ML-r2SCAN with hybrid band edges gives an a-Al0.9Si0.1O1.55/single-layer WS2 gate stack (remark: a learned potential made the glass; this method failed a lab check) an electron injection barrier of 1.84 eV. ML-DFT-r2SCAN gives a neutral Cu vacancy in Sr2Pt7CuGa3 (I-4m2) (Cu-rich) a formation energy of 0.79 eV. ML-r2SCAN with HSE06 band edges predicts that Sc3In on InAlAs2(001) (remark: this method failed a lab check) has an electron injection barrier of 0.22 eV. ML-HSE06 with spin–orbit coupling predicts that InPSb (Sb fraction 0.5625)/AlGaSb (Al fraction 0.6875) grown on GaAs0.3125Sb0.6875(001) (remark: this method failed a lab check) has a band offset CBM(second layer) − CBM(first layer) of 0.68 eV. ML-DFT-r2SCAN gives ScTi4Mg5 (I4/m) a shear elastic modulus of 34.4 GPa. ML-r2SCAN with HSE06 band edges gives a K-for-Ba substitution (K(Ba)) in BaZnBO3F (P-6) (in the growth that favours it most) (remark: further charges may be stable) a ΔH_f (E_F = E_VBM + E_g/2) of 0.07 eV. ML-DFT-HSE06 gives WBa4N4Br2 (P21/c) a predicted VBM–CBM gap of 3.33 eV. ML-DFT-r2SCAN predicts that Tl and Ni on each other's sites in Tl2NiAsF6 (P-1) (charge: 0) has an energy cost of swapping two nearby atoms of 1.60 eV.